BaRhPdZn2 (Imm2, #44); ML-DFT (r2SCAN); reflectivity at the dip 47.8 %
YScPt2As4 (P2/m, #10); ML-DFT (r2SCAN); reflectivity at the dip 43.6 %
BaMoGa3 (I4mm, #107); ML-DFT (r2SCAN); reflectivity at the dip 43.3 %
Mg2Cu3B10 (P6/mmm, #191); ML-DFT (r2SCAN); reflectivity at the dip 30.5 %
NiPd3Sb2 (R32); ML-DFT (r2SCAN); reflectivity at the dip 49.9 %
NiSiP2 (I-42d, #122); ML-DFT (r2SCAN); reflectivity at the dip 35.6 %
ScNiN2 (Amm2); ML-DFT (r2SCAN); reflectivity at the dip 35.2 %
Zn10C3Pb4 (I4/mmm, #139); ML-DFT (r2SCAN); reflectivity at the dip 51.1 %